Surrogate-model predictions

surrogate r2SCAN+rVV10 predicts that the rock-salt ErAs(100)/tetragonal K2PtCl4(111) interface (remark: this method failed a lab check: work of separation) has a work of separation of 0.58 J/m².
surrogate r2SCAN+rVV10 predicts that the cubic ThN(100)/cubic TbHg(110) interface has a work of separation of 2.07 J/m².
surrogate r2SCAN+rVV10 predicts that Pnma BiCuS2(001) on I-4 ZnAl2Te4(100) has a work of separation of 0.2 J/m².
surrogate r2SCAN+rVV10 gives the tetragonal YSi2(001)/orthorhombic FeAl3Si2(001) interface a work of separation of 2.39 J/m².
surrogate r2SCAN+rVV10 gives the tetragonal Fe2B(101)/orthorhombic Ru5Si3(010) interface a work of separation of 4.51 J/m².
surrogate r2SCAN+rVV10 gives the fcc Au(100)/tetragonal KN3(001) interface (remark: this method failed a lab check: work of separation) a work of separation of 0.41 J/m².
surrogate r2SCAN+rVV10 gives the tetragonal MnIr(110)/monoclinic Cu2GeSe3(010) interface (remark: this method failed a lab check: work of separation) a work of separation of 2.51 J/m².
surrogate r2SCAN+rVV10 predicts that P-3m1 Ba5Ta4O15(0001) on Fm-3m CaSe(100) has a work of separation of 0.44 J/m².
surrogate r2SCAN+rVV10 gives the B2 TiRe(110)/orthorhombic Pt2Ge3(100) interface a work of separation of 3.75 J/m².
surrogate r2SCAN+rVV10 predicts that La(111) on LiNbO3(11−20) (lithium niobate structure) (remark: this method failed a lab check: a work of adhesion's change between two substrates) has a work of separation of 1.9 J/m².
surrogate r2SCAN+rVV10 predicts that the orthorhombic NaAlF4(010)/rhombohedral RbLaO2(10-14) interface has a work of separation of 0.57 J/m².
surrogate r2SCAN+rVV10 gives the orthorhombic Pd7Se4(110)/hexagonal ZrB2(0001) interface a work of separation of 4.32 J/m².